Estimates from a network trained on simulations for materials that may not exist (not simulated directly)

Within ML-r²SCAN+rVV10 with HSE06 band edges, the ScNiSb(110) (F-43m)/Ca2SnO4(101) (Pbam) heterojunction is found to have a valence band lineup (ScNiSb measured from Ca2SnO4) of 3.65 eV. Ba2AlGeP (space group P21/m, #11) was studied in ML-HSE06, where its optical dielectric constant equals 11.9. Within ML-r2SCAN, Na2ZrSn3 (space group P21/c, #14) is found to have a predicted band gap E_g of 0.00 eV. LiMgRuAl (space group F-43m, #216) was studied in ML-r2SCAN, where its bulk modulus K equals 103 GPa. Within an ML model of the study of a defect (r²SCAN, against HSE06's band edges), Cu in an interstitial position in AlP2 (space group P21/c, #14) (remark: further charges may be stable) is found to have a mid-gap defect formation energy in the most favourable chemical-potential limit of 0.94 eV. Within an ML model of the study of a defect (r²SCAN, against HSE06's band edges), Li in an interstitial position in Ag2CuPO4 (space group P1, #1) (remark: further charges may be stable) is found to have a mid-gap defect formation energy in the most favourable chemical-potential limit of 1.50 eV. Within ML-r²SCAN+rVV10, melt-quenched amorphous Ge36In20Te44 (remark: a learned potential made the glass) is found to have a mass density (ρ) of 5.72 g cm⁻³. Within ML-r2SCAN, Sb3Mo (space group P4/mmm) is found to have a ΔE_f of 0.14 eV atom⁻¹. Within ML-r²SCAN+rVV10, Ac2Cr9As2O18(100) surface (space group P21/c, #14) (from the bulk band edges) is found to have an ionization energy of 4.26 eV. an Ir2Si(001) (Pnma)/TmAu(111) (Pm-3m) stack was studied in ML-r²SCAN+rVV10 (remark: this method failed a lab check), where its work per unit area to separate the interface into two free surfaces equals 3.77 J/m². Within ML-G0W0 with spin-orbit coupling, Rb4RhO4 (space group I4/m, #87) is found to have a predicted band gap E_g of 2.87 eV. melt-quenched amorphous Ta0.74Zr0.21Al0.05O2.345 was studied in ML-r²SCAN with HSE06's shift (remark: a learned potential made the glass; this method failed a lab check), where its predicted Tauc band gap equals 4.73 eV. YTi2N3 (space group P4/nmm) was studied in ML-r2SCAN, where its bulk modulus K equals 214 GPa. the Si(111)–Er5Si3 interface, with Y segregated at the interface was studied in ML-r²SCAN with HSE06 band edges (remark: this method failed a lab check; 4f levels left out), where its n-SBH equals 0.26 eV. indium fluoride(01-15) surface (space group R-3c, #167) (from the bulk band edges) was studied in ML-HSE06, where its ionization energy equals 12.06 eV. Within ML-r²SCAN+rVV10 with HSE06 band edges, a RuB2(001) (Pmmn)/NaTmS2(10-14) (R-3m) Schottky contact (remark: this method failed a lab check; 4f levels left out) is found to have an n-SBH of 0.95 eV. Within ML-r²SCAN+rVV10 with HSE06 band edges, the Mg3NF3(100) (Pm-3m)/InP(110) (F-43m) heterojunction is found to have a valence band lineup (Mg3NF3 measured from InP) of -1.65 eV. Within ML-r2SCAN, Sc9Al9HN13O4 (space group P4/mmm, #123) is found to have a ΔE_f of -2.07 eV atom⁻¹. melt-quenched amorphous Sn0.4In0.38Ca0.22O1.59 was studied in ML-r2SCAN (remark: a learned potential made the glass), where its ε(0) equals 14.8. Within ML-r²SCAN+rVV10 with HSE06 band edges, a ThSe(100) (Fm-3m)/AlN(10-10) (P63mc) Schottky contact (remark: this method failed a lab check) is found to have an n-SBH of 2.14 eV. Within ML-HSE06 on a learned potential's paths, Y migration by the vacancy mechanism in Y2Ge2O7 (space group P21/c) (charge: 3, path: the easiest) is found to have a diffusion barrier of 1.69 eV. Within ML-r2SCAN, protactinium diantimonide(001) surface (space group P4/nmm, #129) is found to have a surface energy per unit area of 0.65 J/m². Within ML-r2SCAN, RbV4Zn2Ir (space group Pmm2, #25) is found to have a ΔE_f of -0.07 eV atom⁻¹. Within ML-HSE06 with spin-orbit coupling where it matters, averaged at 300 K, over all directions, TlBiSe3 (space group Cc) is found to have a ⟨m_h*⟩ (HSE06) of 0.67 mₑ.